Properties predicted by machine learning for real and hypothetical materials

ML-r2SCAN with HSE06 band edges gives a N substitutional on O in rhombohedral InBi3O6 (R-3) (defect formation energy minimized over growth conditions) (remark: further charges may be stable) a formation energy with Fermi level in mid gap of 2.5 eV.
ML-r2SCAN+rVV10 with HSE06 band edges predicts that an O substitutional on Sb in tetragonal CdSiSb2 (I-42d) (defect formation energy minimized over growth conditions) (remark: further charges may be stable) has a formation energy with Fermi level in mid gap of 2.5 eV.
ML-r2SCAN+rVV10 with HSE06 band edges gives a Ba monovacancy in orthorhombic Sn2Ba5As6 (Pbam) (defect formation energy minimized over growth conditions) (remark: further charges may be stable) a formation energy with Fermi level in mid gap of 1.7 eV.
an ML model of the study of a defect (r2SCAN, against HSE06's band edges, with one trapped carrier's self-interaction removed) predicts that a N substitutional on O in monoclinic Ta2SnO6 (C2/c) (remark: further charges may be stable) has a defect's formation energy in mid-gap, under the growth that favours it of 1.4 eV.
an ML model of the study of a defect (r2SCAN, against HSE06's band edges, with one trapped carrier's self-interaction removed) gives a Ba substitutional on La in monoclinic V3LaO9 (P21/m) (remark: further charges may be stable) a defect's formation energy in mid-gap, under the growth that favours it of 1.3 eV.
ML-r2SCAN with HSE06 band edges gives F on S's site in Ag2HgGeS4 (Pc) (in the growth that favours it most) (remark: further charges may be stable) a formation energy with Fermi level in mid gap of 0.5 eV.
ML-r2SCAN with HSE06 band edges predicts that a Te monovacancy in monoclinic P2TeS8 (C2/m) (defect formation energy minimized over growth conditions) (remark: further charges may be stable) has a formation energy with Fermi level in mid gap of 0.7 eV.
ML-r2SCAN with HSE06 band edges predicts that an O interstitial in triclinic InSeO4H (P-1) (defect formation energy minimized over growth conditions) (remark: further charges may be stable) has a formation energy with Fermi level in mid gap of 2.0 eV.
ML-r2SCAN with HSE06 band edges predicts that an Au substitutional on Se in hexagonal YSeF (P63/mmc) (defect formation energy minimized over growth conditions) (remark: further charges may be stable) has a formation energy with Fermi level in mid gap of 2.1 eV.
an ML model of the study of a defect (r2SCAN, against HSE06's band edges, with one trapped carrier's self-interaction removed) predicts that a Na substitutional on La in orthorhombic LaO3 (Aea2) (remark: further charges may be stable) has a defect's formation energy in mid-gap, under the growth that favours it of -0.3 eV.
ML-r2SCAN with HSE06 band edges gives interstitial Te in Ba2Sc2Te5 (Fddd) (in the growth that favours it most) (remark: further charges may be stable) a formation energy with Fermi level in mid gap of 1.1 eV.
ML-r2SCAN with HSE06 band edges predicts that an Al substitutional on Ge in tetragonal GaAgGeS4 (I-4) (defect formation energy minimized over growth conditions) (remark: further charges may be stable) has a formation energy with Fermi level in mid gap of 0.1 eV.
an ML model of the study of a defect (r2SCAN, against HSE06's band edges) gives interstitial F in monoclinic CoCaO3 (C2/m) (remark: further charges may be stable) a defect's formation energy in mid-gap, under the growth that favours it of 2.1 eV.
ML-r2SCAN with HSE06 band edges predicts that a La substitutional on Ca in tetragonal ZnCaF4 (I41/amd) (defect formation energy minimized over growth conditions) (remark: further charges may be stable) has a formation energy with Fermi level in mid gap of -1.0 eV.
ML-r2SCAN+rVV10 with HSE06 band edges predicts that interstitial H in orthorhombic GeAsS (Pnna) (defect formation energy minimized over growth conditions) (remark: further charges may be stable) has a formation energy with Fermi level in mid gap of 1.4 eV.
an ML model of the study of a defect (r2SCAN, against HSE06's band edges) predicts that interstitial H in tetragonal MgCN2 (I-42d) (remark: further charges may be stable) has a defect's formation energy in mid-gap, under the growth that favours it of 2.1 eV.